Rough figures, taken from calculations and perturbed at random

| Crystal | Symmetry | System | Functional | Remark | Result |
|---|---|---|---|---|---|
| 4H-SiC | - | S-on-C substitution with C on the Si sublattice as its nearest neighbour | approximate HSE06 | C_Si–S_C can rearrange into a lower defect | charge-conserving binding energy for C_Si(0) + S_C(+1) → C_Si–S_C(+1) 2.29 eV |
| hexagonal La2O3 | P-3m1 | nearest-neighbour configuration of N at a site normally held by O and an empty O lattice site | approximate HSE06 | N_O–v_O(+7) has rearranged away from the named sites; N_O–v_O(+7) may not be converged; the host may rearrange around N_O(+5); N_O(+5) may not be converged; a level of N_O–v_O may be missing | binding energy (positive if they attract) (N_O(+5) + v_O(+2) → N_O–v_O(+7)) -0.51 eV |
| monoclinic ZrO2 | - | Ge atom occupying a Zr site next to a missing Zr atom | approximate HSE06 | the host may rearrange around Ge_Zr–v_Zr(0); the host may rearrange around v_Zr(0); v_Zr can rearrange into a lower defect | fixed-charge binding energy for Ge_Zr(0) + v_Zr(0) → Ge_Zr–v_Zr(0) 0.99 eV |
| alpha-Ge | - | As_Ge-Sn_Ge complex | approximate HSE06 | - | complex binding energy with E_F at the valence band's top -0.05 eV |